Estimates for ideal, clean interfaces

Calculations on Mg(0001) on In2O3(11−20) (corundum structure) with estimated r2SCAN+rVV10 (remark: this method failed a lab check: a work of adhesion's change between two substrates) yield a work of separation of 2.15 J/m².